Estimates, from a fitted model

Columns: ML-estimated band gap [eV]; ML-estimated static dielectric constant
Lu0.96Pr0.04PO4 = 8.57 8
Ge2Na2NiSe6 = 1.61 11
Cd3Rb2Se8Sn2 = 1.92 9
DyGdPb2S7 = 1.36 35
orthorhombic Sr2Si0.75Ge0.25 [Pnma, orthorhombic] = 1.02 24
Nb2O7Rb2Sr = 3.43 40
Fe2SiTe4 = 0.45 18
Bi14O26Sr5 = 2.80 24
tetragonal EuO8V2Y [I41/amd, tetragonal] = 3.15 11
Ag2I20Se3Sn12 = 1.71 35
Co0.7P0.3As = 0.34 32
SbSe4SnTl = 1.01 48
Ba0.26Sr1.74CaTeO6 = 4.05 13
GeK2S4Zn = 3.44 8
Ga0.3Al1.7Se3 = 2.99 9
Al0.09In0.91P = 1.57 12